# Values estimated by a neural network for real and hypothetical materials

With ML-r²SCAN, we obtain for a-Te₀.₅₇Se₀.₂₂Ge₀.₂₁ (remark: a learned potential made the glass) an ε(0) of 20.1.